Surrogate-model predictions

ML-HSE06 gives the Ge_Si-Pt_Si complex in 4H-SiC (remark: shallow levels aren't counted) a ε(0/-1) − E_V of 1.46 eV.
estimated HSE06 gives the nearest-neighbour configuration of the Hf vacancy and As at a site normally held by Hf in monoclinic HfO2 a charge-conserving binding energy for As_Hf(+1) + v_Hf(-1) → As_Hf–v_Hf(0) of 0.93 eV.